{"formula": "PtP2(110) (Pa-3)/BaSnO3(110) (Pm-3m) interface", "xc": "ML-r2SCAN+rVV10", "remark": "this method failed a lab check", "work per unit area to separate the interface into two free surfaces [J m-2]": 1.8}
{"formula": "TbMg(100) (Pm-3m)/SrZnO2(001) (Pnma) interface", "xc": "ML-r2SCAN+rVV10", "remark": "this method failed a lab check", "work per unit area to separate the interface into two free surfaces [J m-2]": 2.6}
{"formula": "CdS(110) (F-43m)/LiAlSi(110) (F-43m) interface", "xc": "ML-r2SCAN+rVV10", "remark": "this method failed a lab check", "work per unit area to separate the interface into two free surfaces [J m-2]": 1.6}
{"formula": "Fm-3m HoAs(100) on F-43m ScPtP(110)", "xc": "ML-r2SCAN+rVV10", "remark": "this method failed a lab check", "work per unit area to separate the interface into two free surfaces [J m-2]": 1.5}